# A fitted model's guesses for possibly hypothetical materials

When a neutral S vacancy defect (Vac_{S}) in CIPS (Cc, #9) (S-rich) is calculated with ML-r2SCAN+rVV10, the formation energy is 1.3 eV.
We ran ML-r²SCAN on Cs6Na3Sc6As9RhO39 (P2/m, #10) (temperature: 300) and found that its isotopically pure average lattice thermal conductivity at 300 K (r2SCAN, BTE) is 1.2 W m-1 K-1.
When MgRb2GeTe4 (P1, #1) is calculated with ML-r2SCAN+rVV10, the shear modulus μ is 7 GPa.
When the (0001) surface of Ca5(PO4)3H (P63/m) (from the bulk band edges) is calculated with ML-r²SCAN, the valence band maximum below the vacuum level is 6.1 eV.
When AlInN2(100) [wurtzite (11-20)] with a RbAu(110) overlayer is calculated with ML-r2SCAN+rVV10 with HSE06 band edges, the E_v(RbAu) - E_v(AlInN2) is 1.1 eV.
We ran ML-r2SCAN+rVV10 with HSE06 band edges on the MgF2(110)–Au(111) interface and found that its Φ_Bn is 3.5 eV.
We ran ML-r2SCAN+rVV10 with HSE06 band edges on B6As(10-11) with an AcBr3(11-20) overlayer and found that its E_v(AcBr3) - E_v(B6As) is -1.3 eV.
We ran ML-r2SCAN+rVV10 on the Ti(11-20)/1L PbI2 contact and found that its W_ad (unrelaxed) is 3.2 J/m².
We ran ML-r2SCAN+rVV10 on CaMg4Te5 (P63/mmc) and found that its bulk modulus K is 49 GPa.
We ran ML-HSE06 on amorphous gallium-germanium-tellurium-selenium (17 at.% Ga, 25 at.% Ge, 8 at.% Te and 50 at.% Se) (remark: a learned potential made the glass) and found that its predicted electronic gap not counting tail states is 2.1 eV.
When amorphous Mg-Y-O (cation ratio Mg:Y = 61:39) is calculated with ML-r²SCAN (remark: a learned potential made the glass), the DC dielectric constant is 14.
When Ba2BeAsP2 (I4/mmm) is calculated with ML-r2SCAN+rVV10, the predicted energy gap is 0.0 eV.